Approximate values: calculated results with some random noise added.

Result for substitutional P on Ge site 5 in plane 1 of the Si<sub>0.5</sub>Ge<sub>0.5</sub>/amorphous Ti<sub>0.50</sub>(Si,Ge)0.50 interface (4 Ti and 2 Ge neighbors, wide sample 9), approximate r2SCAN (VASP, relaxed) level, electron barrier height shift: about -0.07 eV.
The approximate r2SCAN (VASP, relaxed) number for the electron barrier height shift of As for Si in plane 5 (site 3, with 4 Si as neighbours) at a contact of amorphous Ti0.50Si0.50 on Si, wide sample 1 is about -0.3 eV.
Within the approximate r2SCAN (VASP, relaxed, k points: 3, spin orbit: False) approximation, the electron barrier height shift for In in place of Ge in the film of an a-Ti<sub>0.50</sub>(Si,Ge)0.50-on-Si<sub>0.5</sub>Ge<sub>0.5</sub> contact (site 11 of wide sample 4, coordination 4 Ti + 2 Ge + 1 Si) takes the value 0.05 eV.
The electron barrier height shift obtained with approximate r2SCAN (VASP, relaxed, k points: 3) for S at void site 1 (neighbors: 1 Ti, 3 Ge, 3 Si) in the film of an a-Ti<sub>0.50</sub>(Si,Ge)0.50/Si<sub>0.5</sub>Ge<sub>0.5</sub> contact (wide sample 3) is -0.03 eV.
Approximate HSE06 + spin-orbit coupling electron barrier height shift for substitutional B on Ge site 5 in plane 1 of the Si<sub>0.5</sub>Ge<sub>0.5</sub>/amorphous Ti<sub>0.50</sub>(Si,Ge)0.50 interface (4 Ti and 2 Ge neighbors, wide sample 9): about 0.07 eV.
The electron barrier height shift that approximate r2SCAN (VASP, relaxed) assigns to substitutional As on Si site 1 of plane 4, with 4 Si nearest neighbors, in sample 3 of an amorphous Ti<sub>0.50</sub>Si<sub>0.50</sub> contact to Si is -0.3 eV.
For As for Si in the film (site 6, with 2 Ti, 2 Ge and 1 Si as neighbours) at a contact of amorphous Ti0.50(Si,Ge)0.50 on Si0.5Ge0.5, wide sample 6, approximate HSE06 + spin-orbit coupling gives the electron barrier height shift as about 0.0 eV.
The electron barrier height shift for the Si-site selenium dopant surrounded by 4 Ti and 3 Ge within amorphous Ti<sub>0.62</sub>(Si,Ge)0.38 in contact with Si<sub>0.5</sub>Ge<sub>0.5</sub> (site 1, sample 3), according to approximate r2SCAN (VASP, relaxed), is about -0.12 eV.
System: Al for Si in the film (site 1, with 2 Ti and 4 Si as neighbours) at a contact of amorphous Ti0.50Si0.50 on Si, sample 6; functional: approximate r2SCAN (VASP, unrelaxed); electron barrier height shift: 0.2 eV.
Density functional theory with approximate r2SCAN (Ansatz, on VASP's structure, spin orbit: False) puts the electron barrier height shift for substitutional Sn on Si site 1 (1 Mo and 4 Si neighbors) in layer 1 of the a-Mo<sub>0.33</sub>Si<sub>0.67</sub>/Si interface (sample 2) at about 0.19 eV.
In the approximate r2SCAN (VASP, relaxed) description of As_Si on the film side of the a-Ti<sub>0.50</sub>(Si,Ge)0.50/Si<sub>0.5</sub>Ge<sub>0.5</sub> contact (wide sample 3, site 7, neighbors: 7 Ti + 2 Ge + 1 Si), the electron barrier height shift is -0.04 eV.
In approximate HSE06 + spin-orbit coupling, the electron barrier height shift associated with Si<sub>0.5</sub>Ge<sub>0.5</sub> contacted by amorphous Ti<sub>0.50</sub>(Si,Ge)0.50 (sample 2) with As in place of Ge at site 1 of plane 2 (neighboring atoms: 2 Ge, 2 Si) is about 0.0 eV.
In the approximate HSE06 + spin-orbit coupling description of the in-film As-on-Si substitution with 7 Ti and 2 Si neighbours at the a-Ti<sub>0.50</sub>Si<sub>0.50</sub>-on-Si contact (site 6, wide sample 3), the electron barrier height shift is -0.07 eV.
Approximate r2SCAN (VASP, relaxed, k points: 4) puts the electron barrier height shift for As for Si in plane 1 (site 3, with 4 Ti and 2 Si as neighbours) at a contact of amorphous Ti0.50Si0.50 on Si, sample 7 at -0.07 eV.
We report the approximate r2SCAN (VASP, unrelaxed, cells: 2) electron barrier height shift for P_Si at the a-Ti<sub>0.50</sub>(Si,Ge)0.50/Si<sub>0.5</sub>Ge<sub>0.5</sub> contact (wide sample 4, layer 5, site 3, nearest neighbors: 4 Si) as about -0.46 eV.
In this work, the electron barrier height shift for Se for Si in the film (site 5, with 7 Ti and 1 Ge as neighbours) at a contact of amorphous Ti0.50(Si,Ge)0.50 on Si0.5Ge0.5, sample 21 at the approximate r2SCAN (VASP, relaxed) level is about 0.0 eV.
What does approximate HSE06 + spin-orbit coupling give for the electron barrier height shift of substitutional P on Ge site 2 of plane 2, with 4 Ge nearest neighbors, in sample 1 of an amorphous Ti<sub>0.50</sub>Ge<sub>0.50</sub> contact to Ge? -0.3 eV.
Note on substitutional As on Si site 4 of plane 2, with 4 Si nearest neighbors, in sample 2 of an amorphous Pt<sub>0.50</sub>Si<sub>0.50</sub> contact to Si: electron barrier height shift with approximate HSE06 + spin-orbit coupling is about -0.32 eV.
